## GeAu (R-3m), (02-21) surface
ML-r²SCAN+rVV10 results
workfunction: 4.7 eV

## Pd₂ZnAl₆(001) surface (C2/m, #12)
ML-r2SCAN results
workfunction: 4.4 eV

## Mg₃PdZn₂(120) surface (Cmmm, #65)
ML-r2SCAN results
workfunction: 3.9 eV

## Cu₂BTe₃(010) surface (Cmc2₁, #36)
ML-r2SCAN results
workfunction: 5.2 eV

## Sr₂InGe(010) surface (Amm2, #38)
ML-r2SCAN results
workfunction: 2.4 eV

## LiCo2Si2 (I4/mmm), (101) surface
ML-r2SCAN results
workfunction: 3.7 eV

## MnVWTe6 (P3m1), (10-12) surface
ML-r2SCAN results
workfunction: 4.9 eV

## Au₄GaSn₂Sb(001) surface (P2/m, #10)
ML-r2SCAN results
workfunction: 4.5 eV

## Zr2Rh6Ga (Fm-3m), (110) surface
ML-r2SCAN results
workfunction: 4.3 eV

## InAlSnGe₂Te(116) surface (Pmma, #51)
ML-r²SCAN+rVV10 results
workfunction: 4.5 eV

## Y₃ZrCu₅Ge₃Pd(101) surface (P4mm, #99)
ML-r2SCAN results
workfunction: 3.6 eV

## Ca₈Fe₃Ru₂N₉(210) surface (P4₂/mmc, #131)
ML-PBEsol results
workfunction: 2.8 eV